Estimates, from a fitted model

Columns: ML-estimated band gap [eV]; ML-estimated average atomic volume [Å³ per atom]; ML-estimated Debye θ [K]; ML-estimated Young's modulus [GPa]; ML-estimated static relative permittivity
BaSmAgTe3 | 1.40 32.3 173 50 15.3
CsPbBr₀.₄Cl₂.₆ | 2.84 35.1 144 22.6 25.7
Rb2Nd5.95Y1.05H5O14 | 4.98 14.13 341 96 15.8
K₀.₂Zn₀.₉₉Mg₀.₀₁P₂ | 1.65 20.1 366 90 11.9
Er2Tl9Te9As5 | 0.38 30.3 133 36.2 30.6
Si0.01Ge0.99Se | 1.19 23.0 220 45.8 22.1
SiS0.01O1.99 | 8.55 13.08 576 90 4.50
Ga₀.₉Hg₀.₁Sb₀.₉₅Se₀.₀₅ | 0.57 28.5 244 72 17.5